* monolayer HfS2 on Ir(111): ML-r²SCAN+rVV10 energy per unit area to separate the interface into unrelaxed slabs 1.37 J m⁻²